Estimated by a model fitted to DFT

| Compound | Space group | Case | Method | Remark | Result |
|---|---|---|---|---|---|
| HfZrO4 | Pc | Te on O's site next to Ti on Zr's site, an ordered alloy | estimated HSE06 | shallow levels aren't counted | 0/-1 charge-state transition energy above the VBM 3.91 eV |
| 4H-SiC | - | interstitial F next to interstitial Li | surrogate HSE06 | shallow levels aren't counted | +2/0 charge-state transition energy above the VBM 0.56 eV |
| monoclinic HfO2 | - | P_Hf-Mn_i complex | ML-HSE06 | shallow levels aren't counted | +6/+5 ionization level above the VBM 0.54 eV |
| β-Si3N4 | P63/m | complex of substitutional Te on the N sublattice and a Te atom occupying a N site | ML-estimated HSE06 | shallow levels aren't counted | +2/0 thermodynamic level (from VBM) 3.96 eV |
| diamond cubic Si | Fd-3m | interstitial C next to interstitial Mn | ML-predicted HSE06 | shallow levels aren't counted | 0/-1 level relative to the VBM 1.04 eV |
| zircon, ZrSiO4 | - | complex of Na at a Si site and Zn substituting for Si | estimated HSE06 | shallow levels aren't counted | -4/-5 thermodynamic level (from VBM) 3.46 eV |
| monoclinic ZrO2 | - | C on O's site next to interstitial N | ML-estimated HSE06 | shallow levels aren't counted | thermodynamic -1/-3 level above the valence band 4.03 eV |
| wurtzite AlN | - | As_Al substitution next to Zr at an Al site | estimated HSE06 | shallow levels aren't counted | -2/-3 charge-state transition energy above the VBM 5.42 eV |